Approximate values from a learned model (not first-principles results).

Formula & Space group & Case & Method & Remark & Result \\
\hline
rhombohedral RbTbS$_{2}$(10$\bar{1}$4)/orthorhombic GeSe(100) stack & - & - & ML-r²SCAN+rVV10 & this method failed a lab check & ideal work of separation 0.5 J m-2 \\
Sc2Sn(BO3)2F2 & I41/amd & Nb on Sn's site & ML-DFT-HSE06 & further charges may be stable & (+/0) donor level above the valence band 2.5 eV \\
amorphous Se91Al9 oxynitride with 35% N & - & - & ML-DFT-r2SCAN & a learned potential made the glass & predicted bandgap with tail states 2.2 eV \\
monolayer Sb2Te3 on Ti(10-11) & - & - & ML-r²SCAN+rVV10 with HSE06 band edges & this method failed a lab check & n-type Schottky barrier -0.1 eV \\
monolayer h-BN on ZrSiTe & - & - & ML-r²SCAN+rVV10 & - & unrelaxed W$_{sep}$ 0.3 J m-2 \\
InCr in contact with SiO$_{2}$ & - & - & ML-DFT-r2SCAN & a learned potential made the glass & rigid work of separation 0.1 J m-2 \\
Cr(110)/ML WSi$_{2}$N$_{4}$ junction & - & - & ML-r²SCAN+rVV10 & - & unrelaxed W$_{sep}$ 1.0 J m-2 \\
B2 scandium phosphide & - & paired P-on-Sc and Sc-on-P antisites, charge: 0 & ML-DFT-r2SCAN & - & defect formation energy E$_{form}$ of a closely spaced antisite pair 3.2 eV \\
VBr$_{2}$ (vanadium(II) bromide) & P$\bar{3}$m1 & (0001) facet, from the bulk band edges & ML-DFT-HSE06 & - & VBM depth below vacuum 6.5 eV \\
Ge$_{2}$Mn$_{3}$N$_{6}$Si & Pmm2 & - & ML-r²SCAN and HSE06 & - & static relative permittivity 11 \\
a-(HfO$_{2}$)$_{0.38}$(SiO$_{2}$)$_{0.37}$(ZrO$_{2}$)$_{0.25}$ & - & - & ML-r²SCAN+rVV10 & a learned potential made the glass & density 5.7 g/cc \\
two-layer InSI slab & - & - & ML-r²SCAN+rVV10 & this method failed a lab check & W$_{sep}$ 0.21 J m-2 \\
BaCa$_{5}$O$_{6}$ & C2/m & - & ML-DFT-r2SCAN & - & effective mass of a hole (m*$_{h}$) 1.6 m_0 \\
Ac$_{2}$N$_{5}$NbTi & Cmc2$_{1}$ & - & ML-DFT-HSE06 & - & predicted bandgap 1.5 eV \\
(100) Cs$_{2}$Cu$_{2}$K$_{4}$O$_{5}$ surface & C2/m & - & ML-r²SCAN+U+rVV10 & - & surface energy 0.3 J m-2 \\
CsHf$_{4}$NO$_{7}$ & Cm & - & ML-DFT-HSE06 & - & predicted bandgap 5.1 eV \\